{"compound": "MgSO4·H2O", "space_group": "C2/c", "system": "Li on Mg's site", "method": "ML-HSE", "remark": "further charges may be stable", "(0/−1) defect level above the top of the valence band [eV]": 0.9}
{"compound": "a-W16Ta10.2O73.7", "method": "ML-r2SCAN with HSE06's shift", "remark": "a learned potential made the glass; this method failed a lab check", "estimated optical band gap Eg from the Tauc plot [eV]": 4.1}
{"compound": "La5Al2Cr6Ni2N13", "space_group": "P4/nmm", "method": "ML-r²SCAN", "shear modulus of elasticity [GPa]": 93}
{"compound": "Be2GeO4", "space_group": "R-3", "method": "ML-r2SCAN, quasi-harmonic to first order", "r²SCAN orientation-averaged coefficient of linear thermal expansion at 300 K [×10⁻⁶ K⁻¹]": 3}
{"compound": "film of YGa on AlGaSb2(001)", "method": "ML-r²SCAN", "interfacial energy γ [J/m²]": -0.1}
{"compound": "Pb(111) on SrF2(110) (fluorite structure)", "method": "ML-r2SCAN+rVV10", "remark": "this method failed a lab check", "separation work [J/m²]": 0.3}
{"compound": "Zn2BeO3", "space_group": "P63mc", "method": "ML-r²SCAN", "effective mass (holes) [m₀]": 2.0}
{"compound": "Fr4ICl3(010) slab", "space_group": "Cmmm", "method": "an ML model of the study of adsorption in HSE06+D4 (starting from r2SCAN+rVV10's structures)", "H adsorption energy (HSE06+D4) [eV]": 1.6}